According to ML-r²SCAN+rVV10, Ni(001) on KTaO3(110) (cubic perovskite structure) (remark: this method failed a lab check) has a work of separation of 1.39 J/m².

According to ML-r²SCAN+rVV10, the Co(0001)/Sn-ended 211 MAX-structured Ti2SnC(0001) interface (remark: this method failed a lab check) has a work of separation of 2.96 J/m².

At the ML-r²SCAN+rVV10 level, Tl(0001) on MoO2(010) (tugarinovite structure) (remark: this method failed a lab check) shows a work of separation of 0.64 J/m².

At the ML-r²SCAN+rVV10 level, Cu(111) on ZnTiO3(0001) (ilmenite structure) (remark: this method failed a lab check) shows a work of separation of 1.09 J/m².

At the ML-r²SCAN+rVV10 level, TiN(001) on InTaO4(−111) (wolframite structure) (remark: this method failed a lab check) shows a work of separation of 1.62 J/m².

At the ML-r²SCAN+rVV10 level, the CuZn(110)/rock salt-structured CaO(110) interface (remark: this method failed a lab check) shows a work of separation of 1.51 J/m².

At the ML-r²SCAN+rVV10 level, the Sr(111)/ilmenite-structured MgTiO3(0001) interface (remark: this method failed a lab check) shows a work of separation of 1.74 J/m².

At the ML-r²SCAN+rVV10 level, the Ca(111)/Zr-ended aluminium diboride-structured ZrB2(0001) interface (remark: this method failed a lab check) shows a work of separation of 2.04 J/m².